Surrogate-model predictions

Within ML-estimated HSE06, a complex of the Mg-on-Si substitution and one N atom in place of a host Si atom at nearest-neighbour separation in 4H-SiC is found to have a binding energy with pair and constituents neutral of 2.6 eV.
Within ML-predicted HSE06, Ga at a site normally held by Zr paired with O at an interstitial site at nearest-neighbour distance in baddeleyite (ZrO2) is found to have a stabilization energy of the pair in Ga_Zr(-1) + O_i(+1) → Ga_Zr–O_i(0) of 0.96 eV.
The Si_As-Ta_B complex in zinc-blende BAs was studied in ML-estimated HSE06, where its binding energy (positive if they attract) (Si_As(-1) + Ta_B(+2) → Si_As–Ta_B(+1)) equals 1.21 eV.
Within ML-estimated HSE06, the Te_Si-Mn_i pair in silicon is found to have a binding energy (positive if they attract) (between neutral defects) of 0.8 eV.
Within ML-HSE06, a single In atom replacing Hf directly beside one C atom in an interstitial position in monoclinic HfO2 is found to have a binding energy of the +3 complex of 1.46 eV.
Zr in place of one Ti atom beside Te on the O site in rutile TiO2 was studied in estimated HSE06, where its binding energy when E_F lies at mid-gap equals -0.13 eV.
Within ML-estimated HSE06, the Li_Si-Si_N complex in β-Si3N4 is found to have a Fermi-level-dependent binding energy at mid-gap of 4.09 eV.
As on Al's site next to Cl on O's site in alpha-Al2O3 was studied in estimated HSE06, where its binding energy (positive if they attract) (As_Al(-2) + Cl_O(-1) → As_Al–Cl_O(-3)) equals 2.22 eV.
A Mn_Ga substitution paired with Sr replacing a Ga atom in beta-Ga2O3 (C2/m) was studied in ML-estimated HSE06, where its binding energy (positive if they attract) (Mn_Ga(+1) + Sr_Ga(0) → Mn_Ga–Sr_Ga(+1)) equals 0.76 eV.
Within surrogate HSE06, the 1NN complex of the Mg_Ga substitutional defect with substitutional Mo on the Ga site in zinc-blende GaAs (F-43m) is found to have a binding energy (positive if they attract) (Mg_Ga(-1) + Mo_Ga(+2) → Mg_Ga–Mo_Ga(+1)) of 0.54 eV.
Within estimated HSE06, a nearest-neighbor pair of a N_i interstitial and I substituting for O in alpha-quartz SiO2 (P3221) is found to have a binding energy associated with I_O(+1) + N_i(0) → I_O–N_i(+1) of 1.02 eV.
Within surrogate HSE06, a Mg_Ga substitution next to Zr on the Ga site in hexagonal GaN is found to have a charge-conserving binding energy for Mg_Ga(-1) + Zr_Ga(+1) → Mg_Ga–Zr_Ga(0) of 0.54 eV.
The nearest-neighbour pair of the Na_i defect and the P-on-Mg substitution in MgO (Fm-3m) was studied in ML-predicted HSE06, where its binding energy of the +4 complex equals -0.79 eV.